Values estimated by a neural network for materials that may not exist

With ML-r²SCAN+SOC, we obtain for N4SiSr4 (P42/nmc, no. 137) a VB spin-splitting coefficient α of 0.0000 eV Å.
Calculations on BP15Pd48 (Cm, no. 8) with ML-r2SCAN meta-GGA yield an intensity reflection coefficient at 550 nm of 50.1 %.
With ML-r²SCAN+rVV10, we obtain for Cr4GeSe8 (F-43m, no. 216) a N(E_F) of 0.190 per eV per atom.
Calculations on P21/c Ag2SiS3(10-1) on P63/mmc BN(0001) with ML-r²SCAN+rVV10 yield an interfacial dipole of 0.36 eV.
With ML-r²SCAN+rVV10, we obtain for Au7Lu3Y3 (C2, no. 5) an imaginary relative permittivity (2nk) at 633 nm of 12.6.
Calculations on amorphous Na-Si-B-O (cation ratio Na:Si:B = 40:31:29) with ML-r²SCAN+rVV10 (remark: a learned potential made the glass) yield an average cation coordination number of 4.19.
With ML-r²SCAN+SOC, we obtain for Ag4Cl8In4TlY3 (R3m, no. 160) a VB spin-splitting coefficient α of 0.1240 eV Å.
With ML-r2SCAN meta-GGA, we obtain for MnRh6Ti (P4/mmm, no. 123) a single-crystal elastic constant C11 of 391 GPa.